A fitted model's guesses for real and hypothetical materials.

(10-14)-oriented C3 Ti4 surface in R-3m, No. 166; ML-r²SCAN; surface energy: 2.10 J/m2
Hf2Te(100) (C2/m) deposited on CuInTe2(110) (I-42d), lattice match 2; ML-r2SCAN+rVV10 with HSE06 band edges (remark: this method failed a lab check); electron barrier: 0.26 eV
Au8 Fe1 La7 O24 in P2/m, No. 10; ML-HSE06; estimated band gap: 2.79 eV
C6 Hf2 Mo3 Ti1 in P3m1, No. 156; ML-r²SCAN; shear modulus: 207 GPa